# Estimates from a network trained on simulations for real and hypothetical materials

According to ML-DFT (r2SCAN), KBa₄Zn₂Sb₄P₅ (P1) has an electronic permittivity by r2SCAN of 10.2.
At the ML-DFT (r2SCAN) level, K₂ZnGeSe₄ (Pca2₁) shows an electronic permittivity by r2SCAN of 4.82.
At the ML-HSE06, on the structure from r2SCAN+rVV10 level, Li₂₀Hf₂Ti₃S₂₀ (I4̄2m) shows an electronic permittivity in HSE06 of 3.90.
At the ML-hybrid DFT (HSE06) level, GeSbSe₄ (P1̄) shows an electronic permittivity of 8.01.
At the ML-DFT (r2SCAN) level, CuAl3TeS4 (P1) shows an electronic permittivity by r2SCAN of 5.65.
According to ML-hybrid DFT (HSE06), Na₂TeO₃ (C2/c) has an electronic permittivity of 2.90.
At the ML-DFT (r2SCAN) level, CsB5Si (P4mm) shows an electronic permittivity by r2SCAN of 7.04.
According to ML-hybrid DFT (HSE06), Zn₂Fe₂OTe₃ (P4̄m2) has an electronic permittivity of 7.93.